Predictions of a model fitted to DFT for real and hypothetical materials (not calculations).

We ran ML-r2SCAN with hybrid band edges on amorphous Ti0.7Zr0.3O2 on SiGe (remark: a learned potential made the glass; this method failed a lab check) and found that its electron barrier from SiGe into Ti0.7Zr0.3O2 is 0.64 eV. We ran ML-r2SCAN with hybrid band edges on the Si0.3Sn0.7O2/GaN heterojunction (remark: a learned potential made the glass; this method failed a lab check) and found that its electron barrier from GaN into Sn0.7Si0.3O2 is -0.41 eV.